Within ML-r²SCAN+rVV10, a-GeSbTe (atomic ratio Ge:Sb:Te = 47:20:33) (remark: a learned potential made the glass) is found to have a density of 5.61 g/cm³.

Within ML-r²SCAN+rVV10, the (1-11) facet of C<sub>16</sub>H<sub>8</sub>F<sub>4</sub>I<sub>2</sub>N<sub>4</sub> [P-1, triclinic] is found to have an ionization energy of 5.92 eV.

Within ML-DFT-r2SCAN, Nb<sub>2</sub>MgSr<sub>3</sub>O<sub>9</sub> [C2/m, monoclinic] is found to have a hole mass of 2.26 m_e.

Within ML-r²SCAN+U, BaCrN<sub>2</sub>O<sub>8</sub> [P-1, triclinic] (remark: without LO-TO splitting) is found to have a highest zone-center phonon of 1378 cm⁻¹.